Machine-learning estimates, not calculations

{"formula": "monoclinic Nb2Se(100)/hexagonal PdTe(10-10)", "xc": "surrogate r2SCAN+rVV10", "work of interfacial separation [J/m2]": 1.24}
{"formula": "Fm-3m TaN(100) on Cmcm SrSn(010)", "xc": "surrogate r2SCAN+rVV10", "work of interfacial separation [J/m2]": 0.84}
{"formula": "monoclinic Pt6Si5(001)/cubic ScSb(100)", "xc": "surrogate r2SCAN+rVV10", "work of interfacial separation [J/m2]": 1.96}
{"formula": "tetragonal Y2BiO2(001)/cubic Ge(100)", "xc": "surrogate r2SCAN+rVV10", "remark": "this method failed a lab check: work of separation", "work of interfacial separation [J/m2]": 2.67}
{"formula": "Pnma PdGe(011) on Pm-3m UO3(110)", "xc": "surrogate r2SCAN+rVV10", "remark": "this method failed a lab check: work of separation", "work of interfacial separation [J/m2]": 0.89}
{"formula": "monoclinic Mg3P2O8(011)/monoclinic GdNbO4(010)", "xc": "surrogate r2SCAN+rVV10", "work of interfacial separation [J/m2]": 0.82}
{"formula": "cubic NbC(100)/hexagonal Cd(10-10)", "xc": "surrogate r2SCAN+rVV10", "work of interfacial separation [J/m2]": 1.14}
{"formula": "rhombohedral PtCoO2(0001)/cubic NiSi2(111)", "xc": "surrogate r2SCAN+rVV10", "work of interfacial separation [J/m2]": 5.5}
{"formula": "Im-3m W(110) on R-3c CaCO3(0001)", "xc": "surrogate r2SCAN+rVV10", "remark": "this method failed a lab check: work of separation", "work of interfacial separation [J/m2]": 1.03}
{"formula": "tetragonal Hf3Ge2(110)/tetragonal Nb5Si3(100)", "xc": "surrogate r2SCAN+rVV10", "work of interfacial separation [J/m2]": 3.76}
{"formula": "cubic DyH2(111)/cubic PrB6(111)", "xc": "surrogate r2SCAN+rVV10", "work of interfacial separation [J/m2]": 1.69}
{"formula": "cubic Fe3Si(111)/orthorhombic Cs2Se3(110)", "xc": "surrogate r2SCAN+rVV10", "remark": "this method failed a lab check: work of separation", "work of interfacial separation [J/m2]": 0.95}
{"formula": "cubic Ir2P(100)/hexagonal YCo5(10-10)", "xc": "surrogate r2SCAN+rVV10", "work of interfacial separation [J/m2]": 4.9}
{"formula": "hexagonal C(0001)/tetragonal Ca4Bi2O(001)", "xc": "surrogate r2SCAN+rVV10", "remark": "this method failed a lab check: work of separation", "work of interfacial separation [J/m2]": 0.3}
{"formula": "Pa-3 PdAs2(100) on Fm-3m Pt(100)", "xc": "surrogate r2SCAN+rVV10", "work of interfacial separation [J/m2]": 3.22}
{"formula": "hexagonal Hf(0001)/tetragonal Pd4S(100)", "xc": "surrogate r2SCAN+rVV10", "work of interfacial separation [J/m2]": 4.91}